Estimates, from a fitted model

# ML-estimated highest Raman-active frequency [wavenumbers]; ML-estimated average volume per atom [Å³/atom]; ML-estimated thermal conductivity [W/(m K)]
Ag$_{3}$Cl$_{6}$Er: 271, 24, 0.361
Bi$_{2}$PSe$_{2}$: 378, 28, 0.93
Co$_{1.22}$Ni$_{1.78}$V$_{2}$O$_{8}$: 886, 11.0, 3.42
Rb$_{2}$MgC$_{2}$O$_{6}$: 1405, 13.4, 2.12
Nb$_{2}$MgS$_{6}$: 422, 20, 3.90
C$_{3}$In$_{5}$N: 848, 16.3, 6.7
NaKS$_{5}$: 497, 25, 1.18
Na$_{3}$Sb$_{2}$Br$_{9}$: 208, 33, 0.444